Estimated by a model fitted to DFT

HfZrO4 (hafnium zirconium oxide) (space group Pc), As–vacancy complex (As_Hf–v_O), an ordered alloy
functional: surrogate HSE06
remark: shallow levels aren't counted
transition level above valence band (+3/+1): 2.92 eV

monoclinic HfO2 (space group P21/c), interstitial Fe next to interstitial vanadium (V, which isn't a vacancy)
functional: estimated HSE06
remark: shallow levels aren't counted
transition level above valence band (-2/-3): 5.64 eV